{"compound": "defect chalcopyrite magnesium gallium selenide", "method": "ML-r2SCAN+rVV10 shifted to the HSE06 gap", "absorption coefficient at 589 nm from direct transitions [per μm]": 0.0}
{"compound": "monoclinic CoHf₅", "space_group": "Cm, no. 8", "method": "ML-DFT (r2SCAN)", "largest spin magnetic moment in an atom-centered sphere [μ_B]": 1.08}
{"compound": "monoclinic MgK₂SiS₄", "space_group": "C2, no. 5", "method": "ML-r2SCAN+rVV10", "ΔEf with SOC [eV per atom]": -1.38}
{"compound": "monoclinic Ag₂IrLa₄", "space_group": "C2/m, no. 12", "method": "ML-DFT (r2SCAN)", "absorptive part ε2 of the interband dielectric function averaged from 800 to 2500 nm": 39.1}
{"compound": "triclinic Hg₇Na₂As₇P₈I₉", "space_group": "P-1, no. 2", "method": "ML-r2SCAN+rVV10", "minimum lattice thermal conductivity [W/(m·K)]": 0.311}
{"compound": "triclinic CdBSe₃", "space_group": "P1, no. 1", "method": "ML-r2SCAN+rVV10 shifted to the HSE06 gap", "E_onset (direct absorption, α = 1/μm) [eV]": 2.12}
{"compound": "tetragonal Ca₂Mg₅Si₃Au₂", "space_group": "I4/mmm, no. 139", "method": "ML-DFT (r2SCAN)", "reflection dip wavelength λ_dip [nm]": 529}
{"compound": "tetragonal Pt₅SiAs", "space_group": "P4/mmm, no. 123", "method": "ML-DFT (r2SCAN)", "Poisson's coefficient ν": 0.440}
{"compound": "monoclinic La₇Se₁₀", "space_group": "Cc, no. 9", "method": "ML-DFT (r2SCAN)", "longitudinal speed of sound [km s⁻¹]": 4.02}
{"compound": "orthorhombic PuLi₂RbO₅", "space_group": "Immm, no. 71", "method": "ML-DFT (r2SCAN)", "estimated SOC-corrected band gap [eV]": 1.42}
{"compound": "ScRuRhGa", "space_group": "Pmmm", "method": "ML-DFT (r2SCAN)", "interband contribution to ε2 at 0.5 eV": 35.8}
{"compound": "trigonal Ac₂SeO₆", "space_group": "P321, no. 150", "method": "ML-r2SCAN shifted to the HSE06 gap", "constringence": 44.9}
{"compound": "tetragonal Mg₃TaTi₂", "space_group": "P4/mmm, no. 123", "method": "ML-DFT (r2SCAN)", "largest intraband plasma frequency [eV]": 3.94}
{"compound": "tetragonal Ga₈InFe₃Sc₃", "space_group": "P4/nmm, no. 129", "method": "ML-DFT (r2SCAN)", "bulk modulus under hydrostatic loading [GPa]": 92}
{"compound": "trigonal Pb₃Zn₃UO₁₄P₂", "space_group": "P321, no. 150", "method": "ML-DFT (r2SCAN)", "zero-point vibrational energy (ZPVE) [meV/atom]": 68.2}
{"compound": "monoclinic SnCdCu₂Te₂S₂", "space_group": "C2, no. 5", "method": "ML-DFT (r2SCAN)", "pressure coefficient of the band gap dE_g/dP [meV/GPa]": 41}